{"compound": "Lu4Hf3GeN8", "space_group": "R-3m, No. 166", "method": "ML-hybrid DFT (HSE06)", "estimated band gap [eV]": 0.06}
{"compound": "Ba2GaSbO6", "space_group": "C2/m, No. 12", "method": "ML-hybrid DFT (HSE06)", "estimated band gap [eV]": 2.88}
{"compound": "GaSbO4", "space_group": "C2221", "method": "ML-hybrid DFT (HSE06)", "estimated band gap [eV]": 3.29}
{"compound": "Ti4Mn3Au", "space_group": "P4/mmm", "method": "ML-hybrid DFT (HSE06)", "estimated band gap [eV]": 0.00}
{"compound": "SrCaTeSe", "space_group": "Pnma, No. 62", "method": "ML-hybrid DFT (HSE06)", "estimated band gap [eV]": 2.45}
{"compound": "LuNbO4", "space_group": "P2/c, No. 13", "method": "ML-hybrid DFT (HSE06)", "estimated band gap [eV]": 4.98}
{"compound": "Ba2NbO3N", "space_group": "Pnma, No. 62", "method": "ML-GW (G0W0@r2SCAN)", "estimated band gap [eV]": 4.54}
{"compound": "Ni3GeBiSb4", "space_group": "P321, No. 150", "method": "ML-hybrid DFT (HSE06)", "estimated band gap [eV]": 0.00}
{"compound": "Be2GeS4", "space_group": "I-4, No. 82", "method": "an ML model of an optimally tuned hybrid with spin-orbit coupling", "estimated band gap [eV]": 3.43}
{"compound": "Ti9H9FTa4O", "space_group": "P-1, No. 2", "method": "ML-hybrid DFT (HSE06)", "estimated band gap [eV]": 0.00}
{"compound": "KAlAgClF8", "space_group": "I-4, No. 82", "method": "ML-hybrid DFT (HSE06)", "estimated band gap [eV]": 3.55}
{"compound": "Cr4Co3Ag9F28", "space_group": "Cmmm, No. 65", "method": "ML-hybrid DFT (HSE06)", "estimated band gap [eV]": 1.98}
{"compound": "AgSiTe", "space_group": "P-3m1, No. 164", "method": "ML-HSE06+D3", "estimated band gap [eV]": 0.00}
{"compound": "Cs8MgZn3Cl16", "space_group": "I4/mmm", "method": "ML-hybrid DFT (HSE06)", "estimated band gap [eV]": 5.03}
{"compound": "Ca3O2F6", "space_group": "P-1, No. 2", "method": "ML-hybrid DFT (HSE06)", "estimated band gap [eV]": 4.30}
{"compound": "Sc9U2VO18", "space_group": "Ia-3", "method": "ML-GW (G0W0@HSE06)", "estimated band gap [eV]": 1.84}
{"compound": "Rb2NpMn4P3C2O18", "space_group": "C2/c, No. 15", "method": "ML-hybrid DFT (HSE06)", "estimated band gap [eV]": 2.97}
{"compound": "Sr2GaFe3Se2O6", "space_group": "R-3m, No. 166", "method": "ML-hybrid DFT (HSE06)", "estimated band gap [eV]": 1.75}
{"compound": "V2TeO8", "space_group": "P6122, No. 178", "method": "ML-hybrid DFT (HSE06)", "estimated band gap [eV]": 3.43}
{"compound": "CaNiGe", "space_group": "P63/mmc, No. 194", "method": "ML-hybrid DFT (HSE06)", "estimated band gap [eV]": 0.00}
{"compound": "KFrLiTlF6", "space_group": "P21, No. 4", "method": "ML-hybrid DFT (HSE06)", "estimated band gap [eV]": 5.22}
{"compound": "SrLa3Zn3Ga3O13", "space_group": "P-1, No. 2", "method": "ML-hybrid DFT (HSE06)", "estimated band gap [eV]": 4.27}
{"compound": "Mg2ScVO6", "space_group": "Immm, No. 71", "method": "ML-hybrid DFT (HSE06)", "estimated band gap [eV]": 3.32}
{"compound": "CoIn3O6", "space_group": "Cm, No. 8", "method": "ML-hybrid DFT (HSE06)", "estimated band gap [eV]": 2.56}